Machine-learning estimates, not calculations

According to ML-r²SCAN+rVV10, monoclinic As2Te3(201) with a tetragonal CuAl2(211) overlayer (remark: this method failed a lab check: work of separation) has an interface separation energy of 1 J/m2.

According to ML-r²SCAN+rVV10, hexagonal Pt2Ge(10-10) with a monoclinic CoGe(110) overlayer has an interface separation energy of 3.2 J/m2.

According to ML-r²SCAN+rVV10, Pnma Cr3C2(101) on Pm-3m YPt3(100) has an interface separation energy of 4.3 J/m2.

According to ML-r²SCAN+rVV10, Fm-3m Mg2Si(111) on Pnma SrIn2O4(100) has an interface separation energy of 2 J/m2.

At the ML-r²SCAN+rVV10 level, tetragonal BaSrTi2O6(100) [perovskite (110)] with an orthorhombic K2PtS2(001) overlayer shows an interface separation energy of 0.4 J/m2.

At the ML-r²SCAN+rVV10 level, Pnma HfSi(210) on Pm-3m TmIn3(100) shows an interface separation energy of 2 J/m2.

At the ML-r²SCAN+rVV10 level, Fm-3m CdO(100) on I-42d CaGeN2(001) shows an interface separation energy of 1.7 J/m2.

According to ML-r²SCAN+rVV10, fcc Au(111) with a trigonal ZrTe2(0001) overlayer has an interface separation energy of 0.8 J/m2.

According to ML-r²SCAN+rVV10, P63/mmc Ti3AlC2(0001) on P-3m1 CaMg2Bi2(0001) (remark: this method failed a lab check: work of separation) has an interface separation energy of 2.1 J/m2.

At the ML-r²SCAN+rVV10 level, hexagonal GaN(10-10) with a tetragonal Zr2Si(101) overlayer (remark: this method failed a lab check: work of separation) shows an interface separation energy of 2.7 J/m2.

At the ML-r²SCAN+rVV10 level, Pnma CoB(110) on P63/mmc Zn(0001) shows an interface separation energy of 2.9 J/m2.

According to ML-r²SCAN+rVV10, I4/mmm MoSi2(101) on R-3m RbSmS2(10-14) (remark: this method failed a lab check: work of separation) has an interface separation energy of 1 J/m2.

According to ML-r²SCAN+rVV10, Mg(0001) on Ta2O5(110) (remark: this method failed a lab check: a work of adhesion's change between two substrates) has a work of interfacial separation per unit area of 1.2 J/m2.

At the ML-r²SCAN+rVV10 level, tetragonal ThOTe(001) with a tetragonal YSi2(001) overlayer (remark: this method failed a lab check: work of separation) shows an interface separation energy of 0.7 J/m2.

At the ML-r²SCAN+rVV10 level, pyrochlore Bi2Ir2O7(110) with a fcc Au(110) overlayer shows an interface separation energy of 1.6 J/m2.

According to ML-r²SCAN+rVV10, orthorhombic AgCu2PS4(010) with a hexagonal VB2(10-11) overlayer (remark: this method failed a lab check: work of separation) has an interface separation energy of 1.3 J/m2.